Estimated by a model fitted to DFT

According to estimated HSE06, the Te_O-Li_i pair in rutile GeO2 (remark: shallow levels aren't counted) has a +5/+3 ionization level above the VBM of 0.22 eV.

According to ML-estimated HSE06, a Cu_i interstitial next to interstitial oxygen in SiGe, ordered as zinc blende (the real alloy is random) has a binding energy of the neutral pair of 0.32 eV.

According to ML-HSE06, the vanadium interstitial neighboring oxygen-site carbon in α-quartz SiO2 (space group P3221, trigonal) has a complex binding energy (energy cost of separating the pair) for (C_O–vanadium_i)[2+] from C_O[0] + vanadium_i[2+] of 1.6 eV.

At the ML-predicted HSE06 level, an interstitial O atom and a single Y atom replacing W on neighbouring sites in 2H-WS2 (space group P63/mmc) shows an association energy for Y_W(-1) + O_i(0) → Y_W–O_i(-1) of 0.65 eV.

According to estimated HSE06, the nearest-neighbour configuration of Sc on the Ga sublattice and S substituting for O in β-Ga2O3 (space group C2/m) has an energy released by the reaction S_O(+4) + Sc_Ga(0) + h⁺ → S_O–Sc_Ga(+5) of 0.24 eV.

According to ML-estimated HSE06, As on Al's site next to Zn on Al's site in wurtzite AlN has a binding energy (positive if they attract) (As_Al(-2) + Zn_Al(-1) → As_Al–Zn_Al(-3)) of -0.72 eV.

According to ML-predicted HSE06, B on Mg's site next to Cl on O's site in B1 MgO has a binding energy (Fermi level at the conduction band's bottom) of 2.44 eV.

According to ML-predicted HSE06, the first-neighbour pair formed by substitutional Au on the C site and one As atom in place of a host C atom in 4H-SiC has a stabilization energy of the pair in As_C(+1) + Au_C(-1) → As_C–Au_C(0) of 0.59 eV.

According to estimated HSE06, a single Ti atom replacing Al immediately neighbouring Fe on the Al sublattice in theta-Al2O3 has a binding energy (positive if they attract) (Fe_Al(-1) + Ti_Al(0) → Fe_Al–Ti_Al(-1)) of 0.26 eV.

At the surrogate HSE06 level, the nearest-neighbour pair of one Fe atom in an interstitial position and substitutional Br on the N site in cubic BN (remark: shallow levels aren't counted) shows a position of the +4/+3 level above the VBM of 0.5 eV.

According to estimated HSE06, Li on the Si sublattice directly beside a vacancy left by a missing Si atom in orthorhombic Si2N2O has a pair binding energy at total charge -2 of 1.89 eV.

According to ML-predicted HSE06, the Li_Ga-V_Ga complex in cubic GaAs (remark: shallow levels aren't counted) has a transition level above valence band (0/-1) of 0.29 eV.